Crystal & Functional & Remark & Valence-band offset (first layer minus the second layer) [eV] \\
\hline
AlGaAs (Al content 50%)/AlAsSb (Sb content 12.5%) heterojunction, strained to Si$_{0.75}$Ge$_{0.25}$ (001) & ML-HSE06 with spin–orbit coupling & this method failed a lab check & 0.01 \\
GaAsSb (Sb content 37.5%)/AlPSb (Sb content 37.5%) heterojunction, strained to InP (001) & ML-HSE06 with spin–orbit coupling & this method failed a lab check & 0.49 \\
In$_{0.1875}$Al$_{0.6875}$Ga$_{0.125}$As$_{0.5}$Sb$_{0.5}$/ZnSTe (Te content 18.75%) heterojunction, strained to InP (001) & ML-HSE06 with spin–orbit coupling & this method failed a lab check & 0.80 \\
Al0.75Ga0.25As0.8125Sb0.1875/In0.6875Ga0.3125As0.6875P0.3125 on In0.5Ga0.5P(001) & ML-HSE06 with spin–orbit coupling & this method failed a lab check & -0.13 \\
In0.1875Ga0.8125As/In0.0625Al0.0625Ga0.875As on In0.3125Al0.6875P(001) & ML-HSE06 with spin–orbit coupling & this method failed a lab check & 0.09 \\
Al$_{0.375}$Ga$_{0.625}$As$_{0.875}$Sb$_{0.125}$/Hg$_{0.0625}$Zn$_{0.1875}$Cd$_{0.75}$S heterojunction, strained to Ge (110) & ML-HSE06 with spin–orbit coupling & this method failed a lab check & 1.42 \\
In$_{0.1875}$Ga$_{0.8125}$As$_{0.4375}$Sb$_{0.5625}$/GaSb heterojunction, strained to GaSb (001) & ML-HSE06 with spin–orbit coupling & this method failed a lab check & -0.11 \\
Al$_{0.1875}$Ga$_{0.8125}$As$_{0.8125}$P$_{0.1875}$/MgSSe (Se content 68.75%) heterojunction, strained to InP (001) & ML-HSE06 with spin–orbit coupling & this method failed a lab check & 1.97 \\
InGaP (In content 50%)/In$_{0.5}$Ga$_{0.5}$As$_{0.8125}$P$_{0.1875}$ heterojunction, strained to GaAs (001) & ML-HSE06 with spin–orbit coupling & this method failed a lab check & -0.55 \\
HgCdS (Hg content 68.75%)/Hg$_{0.0625}$Mg$_{0.9375}$S$_{0.8125}$Te$_{0.1875}$ heterojunction, strained to InP (001) & ML-HSE06 with spin–orbit coupling & this method failed a lab check & 0.31 \\
SiGe (Ge content 31.25%)/In$_{0.1875}$Al$_{0.6875}$Ga$_{0.125}$P heterojunction, strained to Ge (001) & ML-HSE06 with spin–orbit coupling & this method failed a lab check & 0.80 \\
GaN/Mg$_{0.25}$Cd$_{0.25}$Zn$_{0.5}$O heterojunction, strained to GaN (10$\bar{1}$0) & ML-HSE06 with spin–orbit coupling & this method failed a lab check & 0.11 \\